Co2In9Pd (P4/mmm) / ML-r²SCAN / plasma frequency ωp: 3.8 eV
NiBe2 (R3m) / ML-r²SCAN / plasma frequency ωp: 5.0 eV
Y2PtAg (P-3m1) / ML-r²SCAN / plasma frequency ωp: 4.2 eV
Nb4Rh (R-3m) / ML-r²SCAN / plasma frequency ωp: 5.1 eV
Ta2CuGa2 (C2/m) / ML-r²SCAN / plasma frequency ωp: 3.5 eV
Mg3MnGe3Pt6 (Pmna) / ML-r²SCAN / plasma frequency ωp: 3.5 eV
Sc4Ir2Zr (Cmmm) / ML-r²SCAN / plasma frequency ωp: 2.9 eV
Y2Ru5AlSi2 (P4/mbm) / ML-r²SCAN / plasma frequency ωp: 3.2 eV